Machine-learning estimates, not calculations

With surrogate HSE06, we obtain for the Te_O-H_i complex in monoclinic ZrO2 an association energy for Te_O(0) + H_i(-1) → Te_O–H_i(-1) of 0.47 eV. With ML-DFT-HSE06, we obtain for the H interstitial neighboring the vanadium interstitial in monoclinic Ga<sub>2</sub>O<sub>3</sub> a binding energy (positive if they attract) (Fermi level at the conduction band's bottom) of 0.27 eV. Calculations on substitutional C on the Si site as a nearest neighbour of an extra K atom between lattice sites in silicon with estimated HSE06 yield a complex binding energy for total charge +1 of -0.21 eV. Calculations on As at an O site next to F on the O site in α-quartz SiO2 (P3221) with ML-estimated HSE06 yield an association energy for As_O(+1) + F_O(+1) → As_O–F_O(+2) of -0.22 eV.